Rough figures, taken from calculations and perturbed at random

Crystal & Space group & Case & Functional & Result \\
\hline
Si & - & (Sb_Si–Se_Si) defect complex & approximate DFT-HSE06 & transition level above valence band (+1/0) 0.88 eV \\
quartz-type GeO2 & - & (Si_Ge–H_i) defect complex & approximate DFT-HSE06 & binding energy (positive if they attract) (Si_Ge(0) + H_i(+1) → Si_Ge–H_i(+1)) -0.12 eV \\
MgO & Fm-3m & In migration by the interstitial mechanism, rock-salt, charge +1 & approximate DFT-r2SCAN & migration barrier (in all three dimensions) 1.37 eV \\
rutile SnO2 & - & migration of the Al interstitial, q=+3 & approximate DFT-r2SCAN & migration barrier (along [0 0 1]) 0.06 eV \\